# Properties predicted by machine learning for materials that may not exist (not calculations)

When the (11-22) surface of GdAl2V3O12 (P-3) is calculated with ML-DFT (r2SCAN), the ionization potential is 7.65 eV. We ran ML-r2SCAN+D4 on the monoclinic SnCdSbP(010) surface (Cc) and found that its ionization potential is 5.04 eV. When the (011) surface of FeIn2SiSe6 (P21212) is calculated with ML-DFT (r2SCAN), the ionization potential is 5.19 eV. We ran ML-DFT (r2SCAN) on the monoclinic In4BeO7(101) surface (P2_1) and found that its ionization potential is 6.50 eV. We ran ML-r2SCAN+rVV10 on the (100) surface of Rb2Pb2Sb3 (I213) and found that its ionization potential is 3.34 eV. We ran ML-r2SCAN+rVV10 on the triclinic Bi4Fr6Sb8O21(110) surface (P-1) and found that its ionization potential is 4.36 eV. When the monoclinic Ta4Mg3O12F2(010) surface (C2/c) is calculated with ML-DFT (r2SCAN), the ionization potential is 7.60 eV. When the monoclinic SnAlGaMgN4(010) surface (Pc) is calculated with ML-DFT (r2SCAN), the ionization potential is 5.19 eV. When the trigonal IrB6O12(2-1-11) surface (P-31m) is calculated with ML-DFT (r2SCAN), the ionization potential is 7.40 eV. When the triclinic ZrBiO4(001) surface (P-1) is calculated with ML-DFT (r2SCAN), the ionization potential is 6.06 eV. When the monoclinic PbZnK2O4(010) surface (Pc) is calculated with ML-DFT (r2SCAN), the ionization potential is 4.64 eV. We ran ML-DFT (r2SCAN) on the cubic BiBaF7(100) surface (Pa-3) and found that its ionization potential is 9.66 eV. We ran ML-DFT (r2SCAN) on the tetragonal Cu2CeLaO2Te2(001) surface (P4mm) and found that its ionization potential is 3.90 eV. We ran ML-DFT (r2SCAN) on the trigonal ZnMgSrSb2(01-17) surface (P3m1) and found that its ionization potential is 3.95 eV. We ran ML-DFT (r2SCAN) on the monoclinic C4H7CdIN2OS2(21-1) surface (P2_1/c) and found that its ionization potential is 6.08 eV. We ran ML-r2SCAN+rVV10 on the tetragonal ScCuTe2(100) surface (I-42d) and found that its ionization potential is 5.39 eV. We ran ML-DFT (PBEsol) on the monoclinic Li2WO6Te(11-1) surface (P2_1/c) and found that its ionization potential is 6.70 eV. When the tetragonal Sr2BaGeO5(101) surface (I4/mcm) is calculated with ML-DFT (r2SCAN), the ionization potential is 4.58 eV. When the triclinic C11H23N3OS2(01-1) surface (P-1) is calculated with ML-DFT (r2SCAN), the ionization potential is 4.85 eV. We ran ML-DFT (r2SCAN) on the orthorhombic Pt2MgO5(001) surface (Pbcn) and found that its ionization potential is 6.05 eV. When the triclinic C3H6N8Na2O4(001) surface (P-1) is calculated with ML-DFT (r2SCAN), the ionization potential is 6.21 eV. We ran ML-DFT (r2SCAN) on the orthorhombic RuSnBaO5(001) surface (Pbam) and found that its ionization potential is 4.05 eV. We ran ML-DFT (r2SCAN) on the (01-18) surface of Pb4SeO3 (R-3m) and found that its ionization potential is 4.28 eV. When the monoclinic MoO3(011) surface (P2/c) is calculated with ML-DFT (r2SCAN), the ionization potential is 8.61 eV. When the (100) surface of Cs2SrHfO4 (I-4) is calculated with ML-DFT (r2SCAN), the ionization potential is 3.95 eV. We ran ML-r2SCAN+rVV10 on the orthorhombic Al2CS(031) surface (C222) and found that its ionization potential is 5.16 eV. We ran ML-DFT (r2SCAN) on the orthorhombic HfSr2O4(001) surface (Pbca) and found that its ionization potential is 4.23 eV. When the (100) surface of GeTa2O6 (P1) is calculated with ML-DFT (r2SCAN), the ionization potential is 6.38 eV. We ran ML-DFT (r2SCAN) on the monoclinic Nd4Si2PO8Cl(100) surface (P2_1/m) (remark: 4f levels left out) and found that its ionization potential is 4.56 eV. We ran ML-r2SCAN+U+rVV10 on the tetragonal ordered MnAgBr0.75Cl2.25(110) surface (I4_1/acd) and found that its ionization potential is 6.52 eV. We ran ML-DFT (r2SCAN) on the tetragonal InRbSe2(103) surface (I-42d) and found that its ionization potential is 4.92 eV. We ran ML-DFT (r2SCAN) on the tetragonal AlAgI4(100) surface (I-4) and found that its ionization potential is 6.66 eV.